Ta2Ti2N5 (tantalum titanium nitride) (R-3m), (11-26) surface plane; an ML model of the study of adsorption in HSE06+D4 (starting from r2SCAN+rVV10's structures); S adsorption energy (HSE06+D4): -1.77 eV
Pd-Pt-Cu compound Pd4PtCu7 (P-3m1), neutral vacancy on the platinum sublattice, Pt-rich regime; ML-r2SCAN; ΔEf: 1.55 eV
Ca3Be2Si4 (calcium beryllium silicide) (C2/m); ML-r2SCAN; formation energy per atom: -0.45 eV atom⁻¹
film of a-Tm2Hf2O7 on 4H-SiC; ML-r2SCAN with hybrid band edges (remark: a learned potential made the glass; this method failed a lab check; 4f levels left out); conduction-band offset ΔEc (Tm2Hf2O7 relative to 4H-SiC): 0.53 eV
CaTi(BO3)2 (0001) (R-3), from the bulk band edges; ML-HSE06; ionization potential: 5.88 eV
Ag5ZnGa2 (Immm); ML-r2SCAN; formation energy per atom: 0.05 eV atom⁻¹
Ra3Ga2O5Cl2 (120) (Amm2); ML-r2SCAN; ionization potential: 4.56 eV
La0.5Y0.5Al0.5Sc0.5O3/Ag0.5K0.5SbO3 interface grown on AgSbO3(001); an ML model of a dielectric-dependent hybrid + SOC (remark: this method failed a lab check); valence band discontinuity ΔEv (positive if higher in La0.5Y0.5Al0.5Sc0.5O3): -0.58 eV